Estimated by a model fitted to DFT

P63/mmc Ti2GaC(0001) on P21212 Pd7Se4(110) | ML-r²SCAN+rVV10 | separation work 4.36 J m⁻²
In(001) [I4/mmm]/GaP(100) [F-43m] | ML-r²SCAN+rVV10 (remark: this method failed a lab check: work of separation) | separation work 1.38 J m⁻²
Pr$_2$O$_2$Te(101) [I4/mmm]/AlSb(110) [F-43m] | ML-r²SCAN+rVV10 | separation work 0.48 J m⁻²
LiPd(10-10) [P-6m2]/KCuO$_2$(110) [Cmcm] | ML-r²SCAN+rVV10 (remark: this method failed a lab check: work of separation) | separation work 1.28 J m⁻²
Zr$_5$Al$_3$C(10-10) [P6$_3$/mcm]/Zr(10-11) [P6$_3$/mmc] | ML-r²SCAN+rVV10 | separation work 3.23 J m⁻²
Si-ended X1 oxyorthosilicate-type La$_2$SiO$_5$(010) covered by AgMg(110) | ML-r²SCAN+rVV10 (remark: this method failed a lab check: a work of adhesion's change between two substrates) | ideal work of separation (W$_{sep}$) 0.83 J m⁻²
Y$_3$Ge$_4$(001) [Cmcm]/WC(10-11) [P-6m2] | ML-r²SCAN+rVV10 | separation work 3.41 J m⁻²
Ba$_2$BiSbO$_6$(11-20) [R-3]/AlSb(110) [F-43m] | ML-r²SCAN+rVV10 | separation work 1.61 J m⁻²